NiTa2N4 (Cmcm) was studied in ML-r2SCAN, where its interband imaginary permittivity ε″ at 0.5 eV equals 8.2. Within ML-r2SCAN, Pt4Cu3ZnAl4Ca16 (No. 187) is found to have an interband imaginary permittivity ε″ at 0.5 eV of 70. Nb2NiZn3 (P63/mmc) was studied in ML-r2SCAN, where its interband imaginary permittivity ε″ at 0.5 eV equals 89. Within ML-r2SCAN, Pd3CuCa4 (No. 25) is found to have an interband imaginary permittivity ε″ at 0.5 eV of 30.5. Within ML-r2SCAN, Pt6Pd2Ir5Hf5Y (No. 123) is found to have an interband imaginary permittivity ε″ at 0.5 eV of 36.9. Pd21Ga3Hf7Er5Y28 (No. 25) was studied in ML-r2SCAN, where its interband imaginary permittivity ε″ at 0.5 eV equals 69. La4HfSiSb2 (I4/mcm) was studied in ML-r2SCAN, where its interband imaginary permittivity ε″ at 0.5 eV equals 47. Zr8Pd4Sr (No. 139) was studied in ML-r2SCAN, where its interband imaginary permittivity ε″ at 0.5 eV equals 83.